Machine-learning estimates, not calculations

crystal & theory & work of separation [J m⁻²] \\
\hline
ScS(100) (Fm-3m) deposited on FeAl3Si2(001) (Pbcn) & ML-estimated r2SCAN+rVV10 & 1.43 \\
Ia-3 La2O3(110) on I4mm BaSrTi2O6(100) [perovskite (110)] & ML-estimated r2SCAN+rVV10 & 1.42 \\